Machine-learning estimates, not calculations

film of Ni₃S₂(101̄1) [R32] on MnO(100) [Fm3̄m] / ML-estimated r2SCAN+rVV10 (remark: this method failed a lab check: work of separation) / work of interfacial separation: 0.91 J m-2
film of LiTl(110) [Pm3̄m] on RuAs₂(010) [Pnnm] / ML-estimated r2SCAN+rVV10 (remark: this method failed a lab check: work of separation) / work of interfacial separation: 1.4 J m-2
film of BeS(110) [F4̄3m] on MgTe₂(110) [Pa3̄] / ML-estimated r2SCAN+rVV10 / work of interfacial separation: 0.4 J m-2
film of MnO₂(110) [P4₂/mnm] on ZnS(100) [F4̄3m] / ML-estimated r2SCAN+rVV10 / work of interfacial separation: 1.04 J m-2
film of Ta₄AlC₃(0001) [P6₃/mmc] on PdGe(111) [Pnma] / ML-estimated r2SCAN+rVV10 / work of interfacial separation: 3.79 J m-2
film of GaSe(0001) [P6̄m2] on ThSe₂(100) [Pnma] / ML-estimated r2SCAN+rVV10 / work of interfacial separation: 0.18 J m-2
Fm-3m PaAs(100) on P-4m2 AlGaAs2(100) [zincblende (110)] / ML-estimated r2SCAN+rVV10 (remark: this method failed a lab check: work of separation) / work of interfacial separation: 1.12 J m-2
film of SrS₂(001) [I4/mcm] on ZnGa₂O₄(100) [Fd3̄m] / ML-estimated r2SCAN+rVV10 / work of interfacial separation: 2 J m-2
film of VIr₃(111) [Pm3̄m] on GaPO₄(0001) [P3₁21] / ML-estimated r2SCAN+rVV10 (remark: this method failed a lab check: work of separation) / work of interfacial separation: 2.21 J m-2
film of TiC(100) [Fm3̄m] on SrIn₂O₄(001) [Pnma] / ML-estimated r2SCAN+rVV10 (remark: this method failed a lab check: work of separation) / work of interfacial separation: 1.36 J m-2
film of WC(112̄0) [P6̄m2] on BiTaO₄(010) [Pnna] / ML-estimated r2SCAN+rVV10 (remark: this method failed a lab check: work of separation) / work of interfacial separation: 2.34 J m-2
Pnma K2SO4(001) on F-43m BP(100) / ML-estimated r2SCAN+rVV10 / work of interfacial separation: 0.26 J m-2